Estimates for ideal, clean interfaces

{"compound": "rhombohedral BiI3(01-12) on a hexagonal LaSeF(0001) substrate", "method": "ML-estimated r2SCAN+rVV10", "work of separation [J/m²]": 0.49}
{"compound": "Fm-3m HfN(100) on I4/mmm SnF4(001)", "method": "ML-estimated r2SCAN+rVV10", "remark": "this method failed a lab check: work of separation", "work of separation [J/m²]": 2.33}
{"compound": "cubic VH2(110) on a cubic TiPtGe(110) substrate", "method": "ML-estimated r2SCAN+rVV10", "remark": "this method failed a lab check: work of separation", "work of separation [J/m²]": 3.07}
{"compound": "tetragonal Mo5Si3(101) on a TiO2(101) (P42/mnm) substrate", "method": "ML-estimated r2SCAN+rVV10", "remark": "this method failed a lab check: work of separation", "work of separation [J/m²]": 2.25}
{"compound": "D03 Fe3Si(110) on an orthorhombic Au2O3(110) substrate", "method": "ML-estimated r2SCAN+rVV10", "remark": "this method failed a lab check: work of separation", "work of separation [J/m²]": 4.9}
{"compound": "Pt(001)/LaPO4(001)", "method": "ML-estimated r2SCAN+rVV10", "remark": "this method failed a lab check: a work of adhesion's change between two substrates", "work of separation [J/m²]": 0.94}
{"compound": "ε-GaSe(0001) on an orthorhombic KAs(001) substrate", "method": "ML-estimated r2SCAN+rVV10", "work of separation [J/m²]": 0.29}
{"compound": "fcc Au(111) on a cubic Cs2PbCl6(111) substrate", "method": "ML-estimated r2SCAN+rVV10", "remark": "this method failed a lab check: work of separation", "work of separation [J/m²]": 0.39}
{"compound": "tetragonal V5Si3(110) on a tetragonal Ta4N5(001) substrate", "method": "ML-estimated r2SCAN+rVV10", "work of separation [J/m²]": 3.34}
{"compound": "antiperovskite Ti3AlN(100) on a hexagonal Ru(10-10) substrate", "method": "ML-estimated r2SCAN+rVV10", "work of separation [J/m²]": 4.73}
{"compound": "monoclinic Bi2O3(10-1) on an orthorhombic Au2O3(110) substrate", "method": "ML-estimated r2SCAN+rVV10", "work of separation [J/m²]": 1.31}
{"compound": "P-3m1 SnSe2(0001) on P4mm PbTiO3(100)", "method": "ML-estimated r2SCAN+rVV10", "work of separation [J/m²]": 0.4}
{"compound": "D03 LaMg3(111) on a trigonal HfTe2(0001) substrate", "method": "ML-estimated r2SCAN+rVV10", "work of separation [J/m²]": 1.23}
{"compound": "cubic AuZn(110) on a rhombohedral RbLaSe2(10-14) substrate", "method": "ML-estimated r2SCAN+rVV10", "remark": "this method failed a lab check: work of separation", "work of separation [J/m²]": 0.82}
{"compound": "β′-NbRu(101) on a tetragonal NbPd3(001) substrate", "method": "ML-estimated r2SCAN+rVV10", "work of separation [J/m²]": 4.54}
{"compound": "C2/c Cu6Sn5(110) on Fm-3m GeTe(100)", "method": "ML-estimated r2SCAN+rVV10", "remark": "this method failed a lab check: work of separation", "work of separation [J/m²]": 1.08}